Values estimated by a neural network for real and hypothetical materials (not calculations).

When K2 O26 Ta2 V2 W5 in I4̄m2 is calculated with ML-r2SCAN, the mh* is 3.9 m₀.

We ran ML-r2SCAN+rVV10 on Cs1 Li1 Pu1 Se3 in Cmcm and found that its mh* is 1.84 m₀.

We ran ML-r2SCAN on As4 O26 Rb1 Sn2 Sr4 Ta3 in C2/c and found that its mh* is 8.3 m₀.

When Ag7 P1 Se6 in C2/c is calculated with ML-r2SCAN, the mh* is 1.45 m₀.

When Hf3 O12 Sc4 in P1̄ is calculated with ML-r2SCAN, the mh* is 5.8 m₀.

We ran ML-r2SCAN+rVV10 on Cd1 I56 Na6 Sb2 Y14 in I4̄ and found that its mh* is 6.3 m₀.

When Bi2 Fe2 O5 in Cc is calculated with ML-r2SCAN+U, the mh* is 9.5 m₀.

When SrWON2 in P1 is calculated with ML-r2SCAN, the mh* is 1.05 m₀.

When EuSeO4 in Pnma is calculated with ML-r2SCAN+U, the mh* is 32.2 m₀.

We ran ML-r2SCAN on Au1 In1 Se1 in Fddd and found that its mh* is 0.44 m₀.

When sodium magnesium trifluoride (NaMgF₃) in Cmcm is calculated with ML-r2SCAN+U, the mh* is 6.2 m₀.

When La1 S3 Sb1 in P2₁/c is calculated with ML-r2SCAN+rVV10, the mh* is 1.12 m₀.